Surrogate-model predictions

{"formula": "Fm-3m Cu(110) on P-6m2 MoP(0001)", "xc": "ML-estimated r²SCAN+rVV10", "work of interfacial separation [J/m²]": 3.88}
{"formula": "Zn(0001) grown on ScPtSb(110)", "xc": "ML-estimated r²SCAN+rVV10", "remark": "this method failed a lab check: work of separation", "work of interfacial separation [J/m²]": 1.54}
{"formula": "Dy(0001) grown on B13C2(0001)", "xc": "ML-estimated r²SCAN+rVV10", "work of interfacial separation [J/m²]": 4.2}
{"formula": "LaCuO3(01-12) grown on CaGeN2(100)", "xc": "ML-estimated r²SCAN+rVV10", "remark": "this method failed a lab check: work of separation", "work of interfacial separation [J/m²]": 2.89}
{"formula": "TiAl(110) grown on CoGa(110)", "xc": "ML-estimated r²SCAN+rVV10", "work of interfacial separation [J/m²]": 3.26}
{"formula": "Cmcm CrB(111) on P4mm BaTiO3(100)", "xc": "ML-estimated r²SCAN+rVV10", "remark": "this method failed a lab check: work of separation", "work of interfacial separation [J/m²]": 1.72}
{"formula": "B13C2(0001) grown on Pd7Se2(100)", "xc": "ML-estimated r²SCAN+rVV10", "work of interfacial separation [J/m²]": 3.64}
{"formula": "Ga4GeO8(001) grown on RbTbS2(10-14)", "xc": "ML-estimated r²SCAN+rVV10", "work of interfacial separation [J/m²]": 0.8}
{"formula": "PtTe2(0001) grown on TaGe2(10-10)", "xc": "ML-estimated r²SCAN+rVV10", "work of interfacial separation [J/m²]": 1.32}
{"formula": "CdAs2O6(10-10) grown on TeO2(100)", "xc": "ML-estimated r²SCAN+rVV10", "work of interfacial separation [J/m²]": 0.55}
{"formula": "PtSe2(0001) grown on MgAu(110)", "xc": "ML-estimated r²SCAN+rVV10", "work of interfacial separation [J/m²]": 0.85}
{"formula": "ZrC(100) grown on PbF4(001)", "xc": "ML-estimated r²SCAN+rVV10", "remark": "this method failed a lab check: work of separation", "work of interfacial separation [J/m²]": 3.1}